{"compound": "Zn2Fe3MoO8", "space_group": "R-3m", "method": "ML-HSE06, on the structure from r2SCAN+U", "electronic permittivity": 5.05}
{"compound": "PbRb2S2", "space_group": "C2/c", "method": "ML-r²SCAN", "electronic permittivity by r2SCAN": 4.24}
{"compound": "Al4ZnSb4Se", "space_group": "R3m", "method": "ML-r²SCAN", "electronic permittivity by r2SCAN": 9.4}
{"compound": "Al3Sc5Ca4O16", "space_group": "Pm", "method": "ML-r²SCAN", "electronic permittivity": 3.85}
{"compound": "Ag9Be3B11O24", "space_group": "R3", "method": "ML-r²SCAN", "electronic permittivity": 3.42}
{"compound": "SrSiAsP", "space_group": "Cc", "method": "ML-HSE", "electronic permittivity": 8.4}
{"compound": "CuTb2CsSe4", "space_group": "Cmcm", "method": "ML-HSE", "electronic permittivity": 6.09}
{"compound": "GaBeCuS3", "space_group": "Cc", "method": "ML-r²SCAN", "electronic permittivity by r2SCAN": 6.57}